A fitted model's guesses for materials that may not exist:

Compound	Symmetry	Case	Theory	E_vac − E_VBM [eV]
Sn₄Ca₉O	I4/m	(001) facet, from the bulk band edges	ML-r2SCAN	3.3